ML estimates for real and hypothetical materials (not first-principles results):

[ML-r2SCAN] monoclinic CoAg8Bi8Pt7S24 [#4], temperature: 300: lattice contribution to the thermal conductivity at 300 K (directional average, single isotope per element, r2SCAN + BTE) = 1.0 W m⁻¹ K⁻¹
[ML-r2SCAN+rVV10] triclinic Ba4Ra8Sb3P3O3 [#1], at T = 300 K: phonon thermal conductivity of the isotopically pure crystal = 0.6 W m⁻¹ K⁻¹
[ML-r2SCAN] trigonal LuTa2PO9 [#157], temperature: 300: lattice contribution to the thermal conductivity at 300 K (directional average, single isotope per element, r2SCAN + BTE) = 3.1 W m⁻¹ K⁻¹
[ML-r2SCAN] orthorhombic P4Se3 (tetraphosphorus triselenide) [#62], at T = 300 K: phonon thermal conductivity of the isotopically pure crystal = 1.1 W m⁻¹ K⁻¹
[ML-r2SCAN] monoclinic LiAlSb2O7 [#5], at T = 300 K: phonon thermal conductivity of the isotopically pure crystal = 6 W m⁻¹ K⁻¹
[ML-r2SCAN+rVV10] monoclinic Rb2HgTeS [#11], at T = 300 K: phonon thermal conductivity of the isotopically pure crystal = 0.5 W m⁻¹ K⁻¹
[ML-r2SCAN] tetragonal Ba7SrTe4As8O36 [#141], at T = 300 K: phonon thermal conductivity of the isotopically pure crystal = 1.1 W m⁻¹ K⁻¹
[ML-r2SCAN+rVV10] trigonal magnesium beryllium arsenide MgBe2As2 [#164], at T = 300 K: phonon thermal conductivity of the isotopically pure crystal = 13 W m⁻¹ K⁻¹
[ML-r2SCAN+rVV10] orthorhombic cesium sodium hafnium sulfide CsNaHfS3 [#63]: lattice contribution to the thermal conductivity at 300 K (directional average, single isotope per element, r2SCAN + BTE) = 1.8 W m⁻¹ K⁻¹
[ML-r2SCAN] C28H36S2 [P-1]: lattice contribution to the thermal conductivity at 300 K (directional average, single isotope per element, r2SCAN + BTE) = 1.6 W m⁻¹ K⁻¹
[ML-r2SCAN] cubic Rb2PSbO6 [#225], temperature: 300: lattice contribution to the thermal conductivity at 300 K (directional average, single isotope per element, r2SCAN + BTE) = 7 W m⁻¹ K⁻¹
[ML-r2SCAN] tetragonal lithium zinc oxide Li10Zn4O9 [#137], at T = 300 K: phonon thermal conductivity of the isotopically pure crystal = 6 W m⁻¹ K⁻¹
[ML-r2SCAN] monoclinic SrSeO3 (strontium selenite) [#14], at T = 300 K: phonon thermal conductivity of the isotopically pure crystal = 2.4 W m⁻¹ K⁻¹
[ML-r2SCAN+U] tetragonal strontium lanthanum iron oxide SrLaFeO4 [#129], at T = 300 K: phonon thermal conductivity of the isotopically pure crystal = 4 W m⁻¹ K⁻¹
[ML-r2SCAN] orthorhombic RhPO4 (rhodium(III) phosphate) [#74], at T = 300 K: phonon thermal conductivity of the isotopically pure crystal = 25 W m⁻¹ K⁻¹
[ML-r2SCAN+rVV10] monoclinic Fe2Se3 (ferric selenide) [#15]: lattice contribution to the thermal conductivity at 300 K (directional average, single isotope per element, r2SCAN + BTE) = 1.3 W m⁻¹ K⁻¹